# Output of a DFT surrogate for real and hypothetical materials (not first-principles results)

When Pd3Cr2Ga6 (space group No. 59) is calculated with ML-r²SCAN, quasi-harmonic to first order, the αV/3 at room temperature (r2SCAN) is 16 ×10⁻⁶ K⁻¹.

We ran ML-r²SCAN, quasi-harmonic to first order on Hf3V2Si4 (space group No. 92) and found that its αV/3 at room temperature (r2SCAN) is 7 ×10⁻⁶ K⁻¹.

We ran ML-r²SCAN, quasi-harmonic to first order on LiNbO3-type MgSnO3 and found that its αV/3 at room temperature (r2SCAN) is 7 ×10⁻⁶ K⁻¹.

We ran ML-r²SCAN, quasi-harmonic to first order on Ti4Nb3Al (space group No. 229) and found that its αV/3 at room temperature (r2SCAN) is 8 ×10⁻⁶ K⁻¹.

When ZrRuTe (space group No. 129) is calculated with ML-r²SCAN, quasi-harmonic to first order, the αV/3 at room temperature (r2SCAN) is 10 ×10⁻⁶ K⁻¹.

We ran ML-r²SCAN, quasi-harmonic to first order on La3Sb3N (space group P42/mcm) and found that its αV/3 at room temperature (r2SCAN) is 12 ×10⁻⁶ K⁻¹.

We ran ML-r²SCAN on PdAl (space group No. 62) and found that its average linear thermal expansivity at room temperature is 11 ×10⁻⁶ K⁻¹.

We ran ML-r²SCAN+rVV10 on Ti3Te2 (space group No. 139) and found that its average linear thermal expansivity at room temperature is 12 ×10⁻⁶ K⁻¹.